Estimated by a model fitted to DFT

VH2(110) with a TaN(10-10) (P-6m2) overlayer / ML-r2SCAN+rVV10 / ideal work of separation 3.42 J/m2
I4/mmm NbPd3(001) on Fm-3m TiN(100) / ML-r2SCAN+rVV10 / ideal work of separation 2.43 J/m2
LaS(100) with an YRh2(100) overlayer / ML-r2SCAN+rVV10 / ideal work of separation 1.99 J/m2
Zr2Si(211) with a FeRh(100) overlayer / ML-r2SCAN+rVV10 / ideal work of separation 3.71 J/m2
Hf3Si2(110) with a WC(10-11) overlayer / ML-r2SCAN+rVV10 / ideal work of separation 4.44 J/m2
Rh(111) on MoC(10−11) (tungsten carbide structure) / ML-r2SCAN+rVV10 (remark: this method has passed no lab check, and failed one on pairs that react) / ideal work of separation 4.59 J/m2
Fm-3m Pb(100) on P42/mnm MoO2(001) / ML-r2SCAN+rVV10 / ideal work of separation 1.11 J/m2
SrMg2Bi2(0001) with a Zr(10-10) overlayer / ML-r2SCAN+rVV10 (remark: this method failed a lab check: work of separation) / ideal work of separation 1.84 J/m2
MgPd(110) with an Au(111) overlayer / ML-r2SCAN+rVV10 / ideal work of separation 2.74 J/m2
Y3Ge5(010) with a Hf5Te4(100) overlayer / ML-r2SCAN+rVV10 / ideal work of separation 1.22 J/m2
Ac2O3(0001) with a tetragonal HfO2(101) overlayer / ML-r2SCAN+rVV10 / ideal work of separation 1.67 J/m2
LaSb(100) with a ZrB2(10-11) overlayer / ML-r2SCAN+rVV10 / ideal work of separation 2.06 J/m2
Ti3SiC2(0001) with a HfGe2(010) overlayer / ML-r2SCAN+rVV10 / ideal work of separation 4.73 J/m2
MgSb2O6(100) with a Ni2In3(01-11) overlayer / ML-r2SCAN+rVV10 (remark: this method failed a lab check: work of separation) / ideal work of separation 1.27 J/m2
Pnma TiB(210) on Pm-3m TiTc(110) / ML-r2SCAN+rVV10 / ideal work of separation 4.63 J/m2
MgAl2Se4(0001) with a GeSe(100) overlayer / ML-r2SCAN+rVV10 / ideal work of separation 0.27 J/m2
rock salt-structured VN(110)–Zn(0001) interface / ML-r2SCAN+rVV10 (remark: this method has passed no lab check, and failed one on pairs that react) / ideal work of separation 2.11 J/m2
Pd(100) with a NiS(10-11) overlayer / ML-r2SCAN+rVV10 / ideal work of separation 2.62 J/m2
MgF2(101) with an Ag2F(10-10) overlayer / ML-r2SCAN+rVV10 (remark: this method failed a lab check: work of separation) / ideal work of separation 0.79 J/m2
hexagonal CdS(10-10) with a SrNb4O6(001) overlayer / ML-r2SCAN+rVV10 (remark: this method failed a lab check: work of separation) / ideal work of separation 1.03 J/m2
Ni3S2(01-12) with a TbZn(110) overlayer / ML-r2SCAN+rVV10 / ideal work of separation 3.09 J/m2
SnO(001) with a MnAl(001) overlayer / ML-r2SCAN+rVV10 (remark: this method failed a lab check: work of separation) / ideal work of separation 1.47 J/m2
ZnSnP2(110) with a Cr(110) overlayer / ML-r2SCAN+rVV10 (remark: this method failed a lab check: work of separation) / ideal work of separation 2.83 J/m2
hexagonal Co(10-10) with a FeAl3Si2(110) overlayer / ML-r2SCAN+rVV10 / ideal work of separation 3.7 J/m2
P63/mmc AuSn(10-10) on P63/mmc InGaO3(0001) / ML-r2SCAN+rVV10 (remark: this method failed a lab check: work of separation) / ideal work of separation 1.27 J/m2
cubic TaN(100) with a LiGa(100) overlayer / ML-r2SCAN+rVV10 / ideal work of separation 1.64 J/m2
ruthenium diboride-structured OsB2(110)–Cu(001) interface / ML-r2SCAN+rVV10 (remark: this method has passed no lab check, and failed one on pairs that react) / ideal work of separation 3.45 J/m2
Y3TaO7(110) with a RuO2(110) overlayer / ML-r2SCAN+rVV10 (remark: this method failed a lab check: work of separation) / ideal work of separation 1.48 J/m2
BaO2(001) with a Rh(111) overlayer / ML-r2SCAN+rVV10 (remark: this method failed a lab check: work of separation) / ideal work of separation 0.95 J/m2
Au(110) with a Na(110) overlayer / ML-r2SCAN+rVV10 / ideal work of separation 1.91 J/m2
Im-3m Ir3Ge7(110) on Pn-3m Cu2O(110) / ML-r2SCAN+rVV10 (remark: this method failed a lab check: work of separation) / ideal work of separation 2.22 J/m2
Hf5Te4(110) with an Ir2P(111) overlayer / ML-r2SCAN+rVV10 / ideal work of separation 2.01 J/m2